| formula | symmetry | case | functional | remark | result |
|---|---|---|---|---|---|
| InP0.9375As0.0625–Al0.6875Ga0.3125As0.5625Sb0.4375 heterointerface on a (001) In0.5Al0.5As substrate | - | - | ML-HSE06 + spin-orbit coupling | this method failed a lab check | valence-band edge of InAs0.0625P0.9375 above that of Al0.6875Ga0.3125As0.5625Sb0.4375 -0.5 eV |
| rhombohedral Pu1 S2 Tl1 | R-3m | - | ML-r²SCAN+rVV10 | - | hole mass 1.9 m_0 |
| CoSn (10-10) (P6/mmm)/Au (111) (Fm-3m) | - | - | ML-r²SCAN+rVV10 | this method failed a lab check | work per unit area to separate the interface into two free surfaces 2.4 J m⁻² |
| Zn3HgS4 | Pmn21 | (010) surface | ML-DFT-r2SCAN | - | valence band maximum below the vacuum level 6.1 eV |
| orthorhombic Cu2 Dy2 Ge3 | Cmcm | - | ML-DFT-r2SCAN | - | electrical resistivity at 300 K 39 μΩ cm |
| Cd(0001) on SrF2(111) (fluorite structure) | - | - | ML-r²SCAN+rVV10 with HSE06 band edges | - | n-type Schottky barrier height 3.2 eV |
| Sn2HgZn2Te5 | I-4m2 | Ti on Zn's site, in the growth that favours it most | ML-r²SCAN+rVV10 with HSE06 band edges | further charges may be stable | defect formation enthalpy with the Fermi energy at midgap 1.2 eV |
| La4Rh3/InP (001) Schottky contact | - | - | ML-r²SCAN with HSE06 band edges | this method failed a lab check | n-type Schottky barrier height 0.0 eV |
| tetragonal Na3 Si1 (510) surface | P42/n | - | ML-r²SCAN+rVV10 | - | E_vac − EF 2.5 eV |
| Pt3Ni on amorphous ZrO2 | - | - | ML-DFT-r2SCAN | a learned potential made the glass | unrelaxed work of adhesion 1.7 J m⁻² |
| SrZrO3–Ca0.5Sr0.5ZrO3 heterointerface on a (001) KTaO3 substrate | - | - | an ML model of a dielectric-dependent hybrid + spin-orbit coupling | this method failed a lab check | conduction-band edge of Sr0.5Ca0.5ZrO3 above that of SrZrO3 0.1 eV |
| Eu4Cd4RhAu7 | Fm-3m | (111) surface | ML-DFT-r2SCAN | - | γ_surf 0.8 J m⁻² |
| hexagonal metallic silver (Ag) | P63/mmc | isolated Mn impurity | ML-DFT-r2SCAN | - | E_sol relative to the pure solute element 0.2 eV |
| Ru2B3/3C-SiC (001) Schottky contact | - | - | ML-DFT-r2SCAN | - | interfacial energy γ 1.6 J m⁻² |
| crystalline W3Zn on amorphous HfO2 | - | - | ML-DFT-r2SCAN | a learned potential made the glass | unrelaxed work of adhesion 2.8 J m⁻² |
| Pd4Pt5 | I4/mmm | (101) surface | an ML model of the study of adsorption in HSE06 (starting from r²SCAN+rVV10's structures) | - | HSE06 ΔE_ads(H) -0.7 eV |
| Ti2TeS6 | C2/m | S vacancy | ML-DD-RSH-CAM | further charges may be stable | acceptor level (0/1-) above Ev 0.5 eV |
| monoclinic Ag1 F5 Sb1 | C2/c | - | ML-r²SCAN+rVV10 | - | conduction-band effective mass 2.0 m_0 |
| V5Mo4Ru | P4/mmm | - | ML-DFT-r2SCAN | - | free-carrier plasma frequency 6.0 eV |
| amorphous S0.57Te0.24Ge0.09Si0.05Sb0.05 | - | - | ML-r²SCAN+D3 | a learned potential made the glass | predicted bandgap energy with band tails omitted 1.6 eV |
| orthorhombic tungsten(VI) dioxydiiodide (WO2I2) | Pmc21 | H interstitial (H_i) | ML-DFT-HSE06 | further charges may be stable | donor level (1+/0) above Ev 0.9 eV |
| α-samarium(III) molybdate (021) surface | - | - | ML-DFT-r2SCAN | 4f levels left out | valence band maximum below the vacuum level 7.8 eV |
| trigonal Mn16 Ni1 Rh1 (0001) surface | P-31c | - | ML-DFT-r2SCAN | - | γ_surf 1.7 J m⁻² |
| tetragonal distrontium stannate (Sr2SnO4) | I4/mmm | Rb replacing Sr (RbSr) | an ML model of the study of a defect (r²SCAN, against HSE06's band edges, with one trapped carrier's self-interaction removed) | further charges may be stable | defect formation energy for a midgap Fermi level, minimized over the allowed atomic chemical potentials 0.3 eV |
| tetragonal Pd1 Sc1 Zr2 | I4/mmm | - | ML-DFT-r2SCAN | - | shear modulus of elasticity 41 GPa |
| orthorhombic Cr2 La5 N15 W3 | Pmc21 | - | ML-DFT-r2SCAN | - | shear modulus of elasticity 66 GPa |
| amorphous S0.44Ge0.3As0.26 | - | - | ML-r²SCAN+rVV10 | a learned potential made the glass | dens. 3.6 g/cm³ |
| monoclinic C2 K1 O6 Tm1 | C2/c | - | ML-DFT-r2SCAN | - | shear modulus of elasticity 29 GPa |
| CuGeAsS | I212121 | - | ML-DFT-HSE06 | - | predicted bandgap energy 0.8 eV |
| monoclinic ordered LiSrSb0.75As0.25 | Pm | Ni replacing Li (NiLi) | ML-r²SCAN with HSE06 band edges | further charges may be stable | donor level (1+/0) above Ev 0.3 eV |
| tetragonal Au3 Ba1 Sb1 | P4/nmm | - | ML-DFT-r2SCAN | - | free-carrier plasma frequency 3.9 eV |
| monoclinic Ge2 O1 Se1 | P21/m | Se-on-O antisite defect (SeO), in the growth environment that most promotes this defect | ML-r²SCAN+rVV10 with HSE06 band edges | further charges may be stable | defect formation enthalpy with the Fermi energy at midgap 0.9 eV |